Properties predicted by machine learning for materials that may not exist

the Li₂LaAlTe₄ (001) surface [I4̄2m] was studied in ML-r²SCAN, where its IP equals 4.97 eV.
Sm₂SrSi₂ [P4/mbm] was studied in ML-r²SCAN (remark: 4f levels left out), where its predicted Eg equals 0.00 eV.